{"formula": "monoclinic telluric acid (H₆TeO₆)", "case": "(100) face", "xc": "ML-r2SCAN+rVV10", "ionisation energy [eV]": 7.6}
{"formula": "trigonal Sr₈TiTcNO₁₁", "sg": "P3̄", "case": "(101̄2) face", "xc": "ML-r2SCAN meta-GGA", "ionisation energy [eV]": 1.9}
{"formula": "orthorhombic CoAsP", "sg": "Pbca", "case": "(010) face", "xc": "ML-r2SCAN meta-GGA", "ionisation energy [eV]": 5.4}
{"formula": "trigonal BeP₄", "sg": "P3̄m1", "case": "(0001) face", "xc": "ML-r2SCAN+D4", "ionisation energy [eV]": 4.9}
{"formula": "monoclinic SnTa₂O₆", "sg": "Cm", "case": "(001) face", "xc": "ML-r2SCAN meta-GGA", "ionisation energy [eV]": 5.9}
{"formula": "Tb2Se2S", "sg": "Pnma", "case": "(001) surface", "xc": "ML-r2SCAN+rVV10", "remark": "4f levels left out", "ionisation energy [eV]": 6.0}
{"formula": "monoclinic SrMg₂CdO₄", "sg": "Pm", "case": "(001) face", "xc": "ML-r2SCAN meta-GGA", "ionisation energy [eV]": 4.8}
{"formula": "monoclinic Zn₄Sb₂O₉", "sg": "P2/c", "case": "(111) face", "xc": "ML-r2SCAN meta-GGA", "ionisation energy [eV]": 6.8}
{"formula": "triclinic Cs₄U₃Mo₃O₂₀", "sg": "P1", "case": "(1̄12) face", "xc": "ML-r2SCAN meta-GGA", "ionisation energy [eV]": 6.1}
{"formula": "InAlSiS4", "sg": "I222", "case": "(011) surface", "xc": "ML-r2SCAN meta-GGA", "ionisation energy [eV]": 6.1}
{"formula": "hexagonal NaBaSb", "sg": "P6₃/mmc", "case": "(101̄0) face", "xc": "ML-r2SCAN meta-GGA", "ionisation energy [eV]": 2.9}
{"formula": "hexagonal Ba₂PbTiO₆", "sg": "P6₃", "case": "(101̄0) face", "xc": "ML-r2SCAN meta-GGA", "ionisation energy [eV]": 4.9}